Machine-learning estimates, not calculations

cubic GaSb, Zr_Ga-V_Ga complex
functional: surrogate HSE06
pair binding energy for a Fermi level at the conduction band's bottom: 0.83 eV

C [Fd-3m], Al_C–V_C complex in charge state +1, diamond-cubic
functional: ML-predicted HSE06
hopping barrier for long-range diffusion: 8.87 eV

rutile SnO2, single Al atom replacing Sn next to substitutional C on the O site
functional: estimated HSE06
remark: shallow levels aren't counted
ε(+3/+1) above the valence band maximum: 2.03 eV

A-type La2O3, Nb on La's site next to interstitial Li
functional: ML-HSE06
binding energy for Nb_La(0) + Li_i(+1) → Nb_La–Li_i(+1): 0.33 eV

quartz-type GeO2, Ta atom occupying a Ge site paired with a Cl interstitial
functional: surrogate HSE06
remark: shallow levels aren't counted
transition level above valence band (+2/+1): 2.45 eV

Sc2O3 [Ia-3], -4 state of Re on Sc moving with a neighbouring V_Sc, bixbyite
functional: estimated r2SCAN
hopping barrier for long-range diffusion: 2.67 eV

rhombohedral perovskite LaAlO3, Zn on the La sublattice in the first coordination shell of Sn at a site normally held by Al
functional: ML-predicted HSE06
charge-conserving binding energy for Sn_Al(+1) + Zn_La(0) → Sn_Al–Zn_La(+1): 0.27 eV

bixbyite Y2O3, P(O) diffusing via V(O) in the -1 charge state
functional: surrogate r2SCAN
migration barrier: 2.83 eV